Estimated by a model fitted to DFT

crystal  system  theory  fixed-charge binding energy for Be_Hf(-2) + v_O(-2) → Be_Hf–v_O(-4) [eV]
polar orthorhombic HfO2  Be on the Hf sublattice paired with a vacant O site at nearest-neighbour distance  estimated HSE06  -0.27